| Compound | Space group | Theory | Result |
|---|---|---|---|
| Be₄Zn₂CdCaTe₈ | P4̄, tetragonal | ML-r2SCAN | electronic contribution to the dielectric constant from r2SCAN 6.89 |
| ordered Cd₀.₂Zn₀.₈Se | P3m1, trigonal | ML-r2SCAN | optical permittivity ε_opt 6.34 |
| Ag₃In₂AlF₈ | R3̄, rhombohedral | ML-r2SCAN | electronic contribution to the dielectric constant from r2SCAN 3.91 |
| ordered Hf₀.₅Zr₀.₅O₂ | P2₁2₁2, orthorhombic | ML-r2SCANh | optical permittivity ε_opt 4.48 |
| ReSSe | Ima2 | ML-HSE06, on the structure from r2SCAN+rVV10 | HSE06 electronic dielectric constant 11.8 |
| TlIn5Hf2(BO3)8 | R-3 | ML-HSE06 | optical permittivity ε_opt 3.33 |
| ZrMnSn₂S₅ | P6₃, hexagonal | ML-r2SCAN and PBEsol+U | optical permittivity ε_opt 11.4 |
| NiFe2(PO4)2 | P21/c | ML-HSE06, on the structure from r2SCAN+U | optical permittivity ε_opt 3.03 |
| TiGaLaSrO₆ | R3, rhombohedral | ML-r2SCAN | optical permittivity ε_opt 4.92 |
| ScGaCSe | P31m | ML-r2SCAN | optical permittivity ε_opt 9.6 |
| Al₂Fe₄Ta₃Sb₃ | Fmm2, orthorhombic | ML-r2SCAN | electronic contribution to the dielectric constant from r2SCAN 23.9 |
| Ga₂In₈Cd₄CuAg₅Li₄Se₂₄ | P4̄, tetragonal | ML-r2SCAN | electronic contribution to the dielectric constant from r2SCAN 7.24 |
| CsBiHgBr6 | P312 | ML-r2SCAN and r2SCAN+rVV10 | optical permittivity ε_opt 3.54 |
| Mn₂BaSe₃ | P3m1, trigonal | ML-r2SCAN and r2SCAN+rVV10 | optical permittivity ε_opt 5.91 |
| Zn₂Al₂S₅ | F4̄3m, cubic | ML-HSE06 | optical permittivity ε_opt 5.33 |
| Zn₂AlBa₃K₅O₉ | Pca2₁, orthorhombic | ML-r2SCAN | optical permittivity ε_opt 3.27 |
| Sb₆CoO₁₆S₂ | C2, monoclinic | ML-r2SCAN+U and HSE06 | optical permittivity ε_opt 3.75 |
| Zn₂OS | I4̄2d, tetragonal | ML-HSE06 | optical permittivity ε_opt 4.73 |
| Ge8Te7O | Cmc21 | ML-r2SCAN | electronic contribution to the dielectric constant from r2SCAN 19.8 |
| MgLiRb₂Br₁₀ | R3̄, rhombohedral | ML-HSE06 | optical permittivity ε_opt 3.86 |
| Zn₄HgTe₃Se₂ | P1̄, triclinic | ML-r2SCAN | optical permittivity ε_opt 8.1 |
| ZrNiZnO₄ | Imma, orthorhombic | ML-r2SCAN+U and HSE06 | optical permittivity ε_opt 4.10 |
| WRhYO₆ | Pna2₁, orthorhombic | ML-HSE06 | optical permittivity ε_opt 5.69 |
| SrNb4O11 | P6322 | ML-HSE06 | optical permittivity ε_opt 5.12 |